Values estimated by a neural network (not calculations).

amorphous Fe78Ni17Zr5 / ML-DFT (r2SCAN) (remark: a learned potential made the glass; the modulus is about 15% above a fully relaxed glass's) / E-modulus 140 GPa